Within an ML model of a dielectric-dependent hybrid with spin–orbit coupling, the NaTaO₃–SrHfO₃ heterointerface (substrate: SrTiO₃(001)) (remark: this method failed a lab check) is found to have a hole barrier from the first layer into the second of 0.08 eV.
La0.5Bi0.5AlO3/PbHf0.5Ge0.5O3 on BiAlO3(001) was studied in an ML model of a dielectric-dependent hybrid with spin–orbit coupling (remark: this method failed a lab check), where its hole barrier from the first layer into the second equals -0.64 eV.